Properties predicted by machine learning:

[ML-DFT (r2SCAN)] ClO3SrV (space group Pnma), at T = 300 K: tunnelling percent of conductivity = 14.4
[ML-DFT (r2SCAN)] LaGaO3 (lanthanum gallate) (space group Pbcn), at T = 300 K: lattice thermal conductivity in 100 nm grains = 2.96 W/(m K)
[ML-r²SCAN+rVV10] BeF2 (space group I4/mcm): hole density of states mass = 10.9 m_e
[ML-r²SCAN + spin-orbit coupling] Cd3ZrO2F6 (space group P-3m1): valence spin splitting coefficient α = 0.0000 eV Å
[ML-DFT (r2SCAN)] PbSnF4 (lead tin fluoride) (space group P4/mmm): cohesive energy = 4.00 eV/atom
[ML-r²SCAN+U] AlGa3Co3Cu2Ni3O16 (space group P-1): Debye temperature of the mean phonon frequency = 737 K
[ML-DFT (r2SCAN)] Mg6Sc2Zr (space group P6/mmm): cohesive energy with spin-orbit coupling = 2.65 eV/atom
[ML-DFT (r2SCAN)] Ge8Tc12Th3Ti4Y (space group Pmc2_1): highest phonon frequency = 312 cm-1
[ML-r²SCAN+rVV10] HgIn(11-20) (R-3m) with a ZrGe2(010) (Cmcm) overlayer, lattice match 3: contact potential = -0.34 eV
[ML-r²SCAN+rVV10 shifted to the HSE06 gap] C12H16CdN6O2S2 (space group P-1): refractive index at long wavelengths = 1.79
[ML-DFT (r2SCAN)] Ba3Cu2KMg4Si4 (space group R-3m) (remark: probably metallic, and in good metals electrons carry most of the heat): minimum lattice thermal conductivity = 0.582 W/(m K)
[ML-DFT (r2SCAN)] Sc(NO3)3 (space group Cc): largest longitudinal g = 197 mV m/N